Predictions of a model fitted to DFT for possibly hypothetical materials (not simulated directly).

Calculations on amorphous Al84Ca16 oxynitride with 41% N with ML-DFT (r2SCAN) (remark: a learned potential made the glass) yield a static dielectric constant ε0 of 10. With ML-DFT (r2SCAN), we obtain for amorphous Nb46Hf37La14Si3 oxide (remark: a learned potential made the glass) a static dielectric constant ε0 of 20. With ML-DFT (r2SCAN), we obtain for amorphous Ti62N38 oxide (remark: a learned potential made the glass) a static dielectric constant ε0 of 22. With ML-DFT (r2SCAN), we obtain for glassy S-Ge-Se (29 at.% Ge and 15 at.% Se, balance S) (remark: a learned potential made the glass) a static dielectric constant ε0 of 6.0. With ML-DFT (r2SCAN), we obtain for amorphous Y59Ag26Te15 (remark: a learned potential made the glass) a static dielectric constant ε0 of 18. With ML-DFT (r2SCAN), we obtain for glassy La₂₁.₂B₂₁.₂O₄₆.₂N₁₁.₅ (remark: a learned potential made the glass) a static dielectric constant ε0 of 17. With ML-DFT (r2SCAN), we obtain for glassy Al₂₇.₆Si₁₁.₃O₅₅.₆N₅.₅ (remark: a learned potential made the glass) a static dielectric constant ε0 of 8. With ML-DFT (r2SCAN), we obtain for amorphous Si54Y41B5 oxide (remark: a learned potential made the glass) a static dielectric constant ε0 of 9. With ML-DFT (r2SCAN), we obtain for glassy Si₀.₆₉B₀.₁₂₇N₀.₁₈₃:H (29 at.% H, density 2.081 g/cm³) (remark: a learned potential made the glass) a static dielectric constant ε0 of 11. With ML-DFT (r2SCAN), we obtain for amorphous Sn66In27Zn7 oxide (remark: a learned potential made the glass) a static dielectric constant ε0 of 15. Calculations on glassy Ge-Te-S (25 at.% Te and 20 at.% S, balance Ge) with ML-DFT (r2SCAN) (remark: a learned potential made the glass) yield a static dielectric constant ε0 of 26. With ML-DFT (r2SCAN), we obtain for amorphous Zr34Sn34Zn32 oxide (remark: a learned potential made the glass) a static dielectric constant ε0 of 17.